# Values estimated by a neural network for real and hypothetical materials (not first-principles results)

Er-Pt-Ga compound ErPt<sub>2</sub>Ga (P6<sub>3</sub>/mmc), (11-20) surface; an ML model of the study of adsorption in HSE06+D4 (starting from r²SCAN+rVV10's structures); adsorption energy of CO by HSE06+D4 -1.60 eV
V-Ru-Ga compound VRu<sub>3</sub>Ga<sub>2</sub> (P4/mmm), (113) surface; ML-RPBE; adsorption energy of CO by RPBE -1.88 eV